Machine-learning estimates, not calculations

Formula	Functional	Remark	Work of separation [J/m²]
hexagonal Zn(0001)/rhombohedral NaInSe$_{2}$(01$\bar{1}$2)	ML-predicted r²SCAN+rVV10	this method failed a lab check: work of separation	0.35
body-centered cubic W(110)/sulvanite-type Cu$_{3}$VSe$_{4}$(100)	ML-predicted r²SCAN+rVV10	this method failed a lab check: work of separation	1.7
hexagonal YSi$_{2}$(10$\bar{1}$1)/orthorhombic CuSe$_{2}$(010)	ML-predicted r²SCAN+rVV10	-	1.18
anti-ThCr2Si2-type La$_{2}$BiO$_{2}$(101)/cubic LiBr(100)	ML-predicted r²SCAN+rVV10	this method failed a lab check: work of separation	0.69